Calculated results with some random noise added

β-Ga2O3 (space group C2/m), complex of a Fe_Ga substitution and a Li_Ga substitution by approximate HSE06 => pair binding energy at total charge 0 0.2 eV
hexagonal La2O3 (space group P-3m1), nearest-neighbor pair of a Zr_La substitution and a F atom occupying an O site by approximate HSE06 (remark: a level of F_O–Zr_La(-2) may be missing) => binding energy (positive if they attract) (F_O(-1) + Zr_La(-1) → F_O–Zr_La(-2)) 0.57 eV
HfZrO4 (space group Pc), F at a site normally held by O in the first coordination shell of the Zr monovacancy, an ordered alloy by approximate HSE06 (remark: F_O–v_Zr(+1) can rearrange into a lower defect; the host may rearrange around F_O–v_Zr(+1); F_O–v_Zr can rearrange into a lower defect; v_Zr(0) can rearrange into a lower defect; the host may rearrange around v_Zr(0); v_Zr can rearrange into a lower defect) => binding energy (positive if they attract) (F_O(+1) + v_Zr(0) → F_O–v_Zr(+1)) 0.44 eV
wurtzite GaN, one Mn atom in place of a host Ga atom in the first coordination shell of Al substituting for Ga by approximate HSE06 => binding energy (positive if they attract) (Al_Ga(0) + Mn_Ga(-1) → Al_Ga–Mn_Ga(-1)) 0.12 eV
HfO2 (space group Pca21), Mn migration by the interstitial mechanism, polar orthorhombic, charge +3, unpaired electrons: 4 by approximate r2SCAN (remark: r2SCAN's barrier changed by +0.44 eV from the smaller supercell to the larger, so it may not be converged in the cell's size) => rate-limiting migration barrier (along [0 0 1]) 2.34 eV
zinc-blende GaAs, missing gallium atom next to a lithium interstitial by approximate HSE06 (remark: the atom fills the vacancy; v_Ga can rearrange into a lower defect) => binding energy (positive if they attract) (Fermi level at mid-gap) 2.08 eV
InGaZnO4 (space group P2/m), Zn at a Ga site beside a Sn_Ga substitution, an ordered alloy by approximate HSE06 => energy lowering upon pairing, Sn_Ga(+1) + Zn_Ga(-1) → Sn_Ga–Zn_Ga(0) 0.54 eV
4H-SiC (space group P63mc), H interstitial directly beside one O atom in an interstitial position by approximate HSE06 (remark: at or just beyond a band edge in HSE06) => ε(-1/-3) measured down from the conduction band edge -0.05 eV